Every entry in this file is a machine-learned estimate of what the listed functional would return, not a calculated or measured result. Some random noise has been added.

If ML-predicted HSE06 is used for the first-neighbour pair formed by Pt at an interstitial site and As substituting for S in ZnS (remark: all defects neutral), the resulting pairwise binding energy is 2.6 eV.
Our ML-predicted r2SCAN+rVV10 estimate of the interfacial work of separation (both surfaces relaxed, impurity retained by the one that binds it more strongly) for an overlayer of Au(111) on rhombohedral trifluoride-type AlF3(11-20) with S impurities at 1.1e15 cm⁻² at the buried interface (remark: this method failed a lab check: a work of adhesion's change between two substrates) is about 0.2 J/m².
ML-predicted r2SCAN+rVV10 | Ir(001) on Ga2O3(100) (β-gallia structure) with N at a dose of 1.4e14 cm^-2 trapped beneath the film (remark: this method failed a lab check: a work of adhesion's change between two substrates) | film-substrate work of separation (including relaxation, with the impurity remaining on the surface where it is more stable) | 1.1 J/m2
For a single Zr interstitial with one S atom in an interstitial position as its nearest neighbour in C, we find the ML-predicted HSE06 binding energy (drop in energy from two distant neutral defects to one neutral pair) to be 5.1 eV.
ML-predicted r2SCAN segregation energy per atom (most stable interface position minus a position inside the semiconductor) for the Ta2Si/Si(001) interface with an interstitial Au atom (remark: an idealized interface): -2.39 eV.
Checked the ML-predicted r2SCAN interface segregation energy (referenced to the dopant inside the semiconductor, negative if the best interface site attracts it) for the F interstitial at the interface of Si(111) with an overlayer of Zr5Si3 (remark: an idealized interface) and got -3.28 eV.
Within ML-predicted r2SCAN+rVV10, the relaxed work of adhesion for the interface between Pd(001) and RuO2(110) (rutile structure) containing 1.2e15 Cl atoms per square centimetre (remark: this method has passed no lab check, and failed one on pairs that react) comes to 1.43 J/m².
Modelling a layer of Co(0001) on a substrate of TiO2(100) (rutile structure) with a sheet density of 8.6e14 B atoms per cm² sandwiched between them (remark: this method failed a lab check: a work of adhesion's change between two substrates) with ML-predicted r2SCAN+rVV10, one finds that the work of separation (relaxed separated slabs minus the joined interface, per unit area, with the impurity on its preferred side) is 1.1 J/m2.
